Estimated by a model fitted to DFT

[estimated HSE06] wurtzite BeO, substitutional fluorine on the oxygen sublattice paired with sulfur replacing an oxygen atom: binding energy for E_F pinned at mid-gap = 0.23 eV
[ML-predicted HSE06] bixbyite In2O3, Ag on In's site next to Na on In's site: fixed-charge binding energy for Ag_In(-2) + Na_In(-2) → Ag_In–Na_In(-4) = -1.43 eV
[surrogate HSE06] zinc-blende GaAs, 1NN complex of the Cu interstitial with the Ge_Ga substitutional defect: binding energy when E_F lies at the conduction band's bottom = 0.55 eV
[ML-HSE06] crystalline InGaZnO4, with Ga and Zn ordered in rows, Si on O's site next to Sn on In's site: energy released by the reaction Si_O(0) + Sn_In(+1) → Si_O–Sn_In(+1) = 0.32 eV
[ML-estimated HSE06] 2H-MoS2 (P63/mmc), nearest-neighbor pair of P at a S site and a Hf atom occupying a Mo site: binding energy with the Fermi level at the conduction band's bottom = -1.09 eV
[surrogate HSE06] zinc-blende GaP, extra, interstitial Li atom beside a N atom occupying a P site: binding energy of the pair in charge state +1 = -0.03 eV
[surrogate HSE06] B4 ZnO, missing O atom paired with an extra, interstitial K atom: binding energy (positive if they attract) (between neutral defects) = 0.17 eV
[ML-predicted HSE06] wurtzite AlN, Ca on the Al sublattice and the La-on-Al substitution on neighbouring sites: binding energy of the pair in charge state +1 = 0.31 eV
[ML-predicted HSE06] α-quartz SiO2 (P3221), Al in place of one Si atom paired with Be in place of one Si atom: pair binding energy (Al_Si(-1) + Be_Si(-1) → Al_Si–Be_Si(-2)) = -0.33 eV
[ML-HSE06] rock-salt MgO, complex of a Cu_i interstitial and an extra, interstitial K atom: binding energy of the neutral pair = 1.69 eV
[ML-estimated HSE06] β-Si3N4, V_N vacancy paired with a K_i interstitial: reaction energy gain for v_N(-1) + K_i(-1) → v_N–K_i(-2) = 2.98 eV
[surrogate HSE06] wurtzite GaN (P63mc), Li on the Ga site paired with a N atom at an interstitial site: binding energy (positive if they attract) (Li_Ga(-1) + N_i(+1) → Li_Ga–N_i(0)) = 2.67 eV